Machine-learning estimates, not calculations

1. ZrB2 (10-11) [P6/mmm]/PbSe (100) [Fm-3m] interface: surrogate r2SCAN+rVV10 (remark: this method failed a lab check: work of separation) interfacial work of separation 1.6 J m⁻²
2. ZrRu (111) [Pm-3m]/HoHg (111) [Pm-3m] interface: surrogate r2SCAN+rVV10 interfacial work of separation 3.5 J m⁻²
3. RhTe (10-10) [P6_3/mmc]/Ti3Al (0001) [P6_3/mmc] interface: surrogate r2SCAN+rVV10 interfacial work of separation 2.9 J m⁻²
4. LaTe (100) [Fm-3m]/Te (10-10) [P3_121] interface: surrogate r2SCAN+rVV10 (remark: this method failed a lab check: work of separation) interfacial work of separation 1.2 J m⁻²
5. I4/mmm In(101) on P63/mmc Cd(10-10): surrogate r2SCAN+rVV10 interfacial work of separation 1 J m⁻²
6. In (001) [I4/mmm]/PdCoO2 (01-15) [R-3m] interface: surrogate r2SCAN+rVV10 interfacial work of separation 2.6 J m⁻²
7. Mo5Ge3 (101) [I4/mcm]/SnWO4 (010) [Pnna] interface: surrogate r2SCAN+rVV10 (remark: this method failed a lab check: work of separation) interfacial work of separation 1.6 J m⁻²
8. ScN (100) [Fm-3m]/Zr3GeO8 (001) [I-42m] interface: surrogate r2SCAN+rVV10 interfacial work of separation 1.5 J m⁻²